Values estimated by a neural network for known or invented materials:

With ML-r2SCAN with HSE06 band edges, we obtain for ReB<sub>2</sub> in contact with AlGaAs<sub>2</sub> (001) (remark: this method failed a lab check) an electron barrier of 0.89 eV.